According to ML-r2SCAN with hybrid band edges, amorphous Al2O3 on InGaSb2 (remark: a learned potential made the glass; this method failed a lab check) has a conduction band offset of Al₂O₃ with respect to InGaSb₂ of 3.1 eV.
According to ML-r2SCAN with HSE06 band edges, a Ga-on-Ti substitution (Ga_Ti) in Pb₂ZrTiO₆ (R3m) (remark: further charges may be stable) has a transition level ε(-1/0) measured from the VBM of 0.3 eV.